| Compound | Symmetry | Functional | Remark | Result |
|---|---|---|---|---|
| Mo₃Ba–a-Al₂O₃ interface | - | ML-r2SCAN meta-GGA | a learned potential made the glass | unrelaxed work of separation 1.9 J/m² |
| InGa2SiAg3O8 | Pna21 | ML-HSE06 hybrid DFT | without LO-TO splitting | highest zone-center phonon frequency 951 cm⁻¹ |
| SbV3O6 | C2 | ML-r2SCANh | without LO-TO splitting | highest zone-center phonon frequency 720 cm⁻¹ |
| non-crystalline 94.7ZrO₂-5.3Ga₂O₃ (mol%) | - | ML-r2SCAN meta-GGA | a learned potential made the glass | static dielectric constant 23 |
| amorphous Si65Sr27Sc8 oxynitride with 9% N | - | an ML model of a learned potential | - | density 3.1 g/cm³ |
| monoclinic Au₄Co₂Sn | C2/m | ML-r2SCAN meta-GGA | - | plasma frequency 4.1 eV |
| Ba2Y8Fe13 | P-3m1 | ML-r2SCAN+rVV10 | - | shear modulus 21 GPa |
| interface of InAsP (P fraction 0.8125) with InGaP (In fraction 0.5) grown on InP(001) | - | ML-HSE06 with spin–orbit coupling | this method failed a lab check | hole barrier from the first layer into the second -0.1 eV |